Surrogate-model predictions

## ZnGaInO₄ (P2/m), (Si(In)–Oᵢ) defect complex, an ordered alloy
estimated HSE results
remark: shallow levels aren't counted
transition level above valence band (+1/-1): 2.4 eV

## zinc-blende GaAs, (Na(Ga)–Va(As)) defect complex
ML-HSE results
binding energy (positive if they attract) (between neutral defects): 2.45 eV

## diamond cubic Si, (Au(Si)–Clᵢ) defect complex
ML-HSE results
remark: shallow levels aren't counted
transition level above valence band (+1/0): 0.28 eV

## wurtzite GaN (P63mc), Ta on Ga's site next to Y on Ga's site
ML-HSE results
remark: shallow levels aren't counted
transition level above valence band (+1/0): 2.96 eV

## 4H-SiC, (F(C)–Naᵢ) defect complex
ML-estimated HSE results
remark: shallow levels aren't counted
transition level above valence band (+4/+3): 0.34 eV

## beta-Ga₂O₃ (C2/m), (Nb(Ga)–W(Ga)) defect complex
estimated HSE results
binding energy (positive if they attract) (Fermi level at mid-gap): -0.91 eV

## rhombohedral perovskite AlLaO₃, (Sb(Al)–Fᵢ) defect complex
estimated HSE results
remark: shallow levels aren't counted
transition level above valence band (+2/+1): 0.49 eV

## wurtzite ZnO (P63mc), C on O's site next to Mg on Zn's site
ML-estimated HSE results
remark: shallow levels aren't counted
transition level above valence band (+2/+1): 0.86 eV

## monoclinic HfO₂, (Se(O)–Va(O)) defect complex
estimated HSE results
binding energy (positive if they attract) (Se_O(+6) + v_O(+2) → Se_O–v_O(+8)): -1.77 eV

## monoclinic ZrO₂, (F(O)–Na(Zr)) defect complex
ML-HSE results
remark: shallow levels aren't counted
transition level below conduction band (+2/0): 4.73 eV

## hexagonal La₂O₃ (P-3m1), lanthanum-vacancy-assisted migration of lanthanum-site barium, net charge -4
surrogate r²SCAN results
migration barrier: 1.96 eV

## rutile GeO2 (P42/mnm), In on Ge's site next to O on Ge's site
ML-predicted HSE results
binding energy (positive if they attract) (In_Ge(-1) + O_Ge(+1) → In_Ge–O_Ge(0)): 1.04 eV

## ZrHfO₄ (Pc), (Be(Zr)–Coᵢ) defect complex, an ordered alloy
ML-predicted HSE results
binding energy (positive if they attract) (Be_Zr(-2) + Co_i(+2) → Be_Zr–Co_i(0)): 2.12 eV

## 2H-MoS₂, (Ti(Mo)–Zn(Mo)) defect complex
ML-HSE results
remark: shallow levels aren't counted
transition level above valence band (-2/-3): 1.22 eV

## rock-salt MgO, (Nb(Mg)–Hᵢ) defect complex
ML-estimated HSE results
binding energy (positive if they attract) (Nb_Mg(+3) + H_i(+1) → Nb_Mg–H_i(+4)): -1.2 eV

## rutile SnO₂, (Ga(Sn)–Ge(Sn)) defect complex
surrogate HSE results
binding energy (positive if they attract) (Ga_Sn(0) + Ge_Sn(0) → Ga_Sn–Ge_Sn(0)): 0.24 eV